Predictions of a model fitted to DFT for known or invented materials (not first-principles results).

ML-DFT-r2SCAN predicts that cubic InBiCl3F3 (210) (No. 221) has a specific surface energy of 0.2 J/m². ML-DFT-r2SCAN gives orthorhombic Sr2Zn3Eu6 (130) (No. 63) a specific surface energy of 0.5 J/m². ML-r²SCAN+rVV10 predicts that orthorhombic SrGe2O5 (111) (No. 64) has a specific surface energy of 1.2 J/m². ML-r²SCAN+rVV10 predicts that rhombohedral K3Tl5Br8 (0001) (No. 166) has a specific surface energy of 0.2 J/m². ML-DFT-r2SCAN gives orthorhombic scandium oxide (111) (No. 60) a specific surface energy of 1.4 J/m². ML-DFT-r2SCAN predicts that the (10-1) surface of Sr7PdSb16Te16Se16 (C2) has a specific surface energy of 0.2 J/m². ML-DFT-r2SCAN gives cubic PtAl7 (110) (No. 225) a specific surface energy of 1.1 J/m². ML-DFT-r2SCAN predicts that trigonal TeHf2N3 (01-13) (No. 164) has a specific surface energy of 0.6 J/m².